According to ML-DFT-HSE06, Ac2CN2S2 [C2/m] has a predicted band gap of 4.1 eV. According to ML-DFT-HSE06, Sr2BaGe3O9 [P-1] has a predicted band gap of 5.2 eV. At the ML-DFT-HSE06 level, PuCuRb2Te4 [C2/c] shows a predicted band gap of 0.0 eV. According to ML-DFT-HSE06, ordered Cs2Te0.5S0.5 [P4/mmm] has a predicted band gap of 2.6 eV. At the ML-DFT-HSE06 level, HgCuGe3As5 [Cm] shows a predicted band gap of 0.0 eV. According to ML-DD-r2SCANH with spin-orbit coupling, potassium aluminate [I-42d] has a predicted band gap of 8.3 eV. At the ML-DFT-HSE06 level, AgCu2Nb4SbO14 [P6_3] shows a predicted band gap of 2.4 eV. According to ML-DFT-HSE06, CaBe(PO4)(OH) [P21/c] has a predicted band gap of 7.6 eV.